At the ML-r2SCAN+rVV10 level, the interface between CuAu(101) and AlF$_3$(10$\bar{1}$0) (remark: this method failed a lab check) shows a work of separation of 0.2 J m⁻².
At the ML-r2SCAN+rVV10 level, the interface between Au(111) and B-ended VB$_2$(0001) (remark: this method failed a lab check) shows a work of separation of 2.3 J m⁻².
According to ML-r2SCAN+rVV10, Cu(111) on LiF(001) (rock salt structure) (remark: this method failed a lab check) has a work of separation of 0.4 J m⁻².
At the ML-r2SCAN+rVV10 level, the interface between Au(111) and Na$_2$O(111) (remark: this method failed a lab check) shows a work of separation of 0.7 J m⁻².
At the ML-r2SCAN+rVV10 level, the interface between Cu(001) and BaWO$_4$(001) (remark: this method failed a lab check) shows a work of separation of 0.6 J m⁻².
At the ML-r2SCAN+rVV10 level, the interface between Os(0001) and Pd-ended PdCoO$_2$(0001) (remark: this method failed a lab check) shows a work of separation of 5.3 J m⁻².
At the ML-r2SCAN+rVV10 level, the interface between Ni(001) and HfC(001) (remark: this method failed a lab check) shows a work of separation of 3.4 J m⁻².
According to ML-r2SCAN+rVV10, the interface between Y(0001) and Li$_2$O(111) (remark: this method failed a lab check) has a work of separation of 0.7 J m⁻².
At the ML-r2SCAN+rVV10 level, the interface between Au(111) and LaGaO$_3$(120) (remark: this method failed a lab check) shows a work of separation of 0.8 J m⁻².
According to ML-r2SCAN+rVV10, the interface between Ag(111) and WB(112) (remark: this method failed a lab check) has a work of separation of 2.4 J m⁻².
At the ML-r2SCAN+rVV10 level, the interface between CuAu(101) and N-ended Ti$_3$AlN(001) (remark: this method failed a lab check) shows a work of separation of 2.6 J m⁻².
According to ML-r2SCAN+rVV10, the interface between NiAl(110) and CeO$_2$(110) (remark: this method failed a lab check) has a work of separation of 1.7 J m⁻².
According to ML-r2SCAN+rVV10, Ba(110) on TaN(110) (rock salt structure) (remark: this method failed a lab check) has a work of separation of 2.2 J m⁻².
According to ML-r2SCAN+rVV10, the interface between Rh(111) and Sn-ended Zr$_2$SnC(0001) (remark: this method failed a lab check) has a work of separation of 3.9 J m⁻².
At the ML-r2SCAN+rVV10 level, Re(0001) on HfO2(210) (polar orthorhombic hafnia structure) (remark: this method failed a lab check) shows a work of separation of 1.6 J m⁻².
According to ML-r2SCAN+rVV10, the interface between CuPd(110) and MoN-ended MoN(11$\bar{2}$0) (remark: this method failed a lab check) has a work of separation of 3.2 J m⁻².
At the ML-r2SCAN+rVV10 level, Pd(001) on O-ended PtCoO2(0001) (delafossite structure) (remark: this method failed a lab check) shows a work of separation of 2.8 J m⁻².
According to ML-r2SCAN+rVV10, the interface between Au(001) and AlN(10$\bar{1}$0) (remark: this method failed a lab check) has a work of separation of 1.9 J m⁻².
According to ML-r2SCAN+rVV10, Pt(111) on Cu2O(111) (cuprite structure) (remark: this method failed a lab check) has a work of separation of 2.1 J m⁻².
According to ML-r2SCAN+rVV10, CuZn(110) on MgF2(110) (rutile structure) (remark: this method failed a lab check) has a work of separation of 0.5 J m⁻².
At the ML-r2SCAN+rVV10 level, the interface between Pb(111) and CaTiO$_3$(001) (remark: this method failed a lab check) shows a work of separation of 0.5 J m⁻².
At the ML-r2SCAN+rVV10 level, the interface between RuAl(110) and MgF$_2$(110) (remark: this method failed a lab check) shows a work of separation of 0.6 J m⁻².
At the ML-r2SCAN+rVV10 level, Pd(111) on MgF2(110) (rutile structure) (remark: this method failed a lab check) shows a work of separation of 0.6 J m⁻².
According to ML-r2SCAN+rVV10, the interface between Sb(0001) and WO$_3$(001) (remark: this method failed a lab check) has a work of separation of 0.4 J m⁻².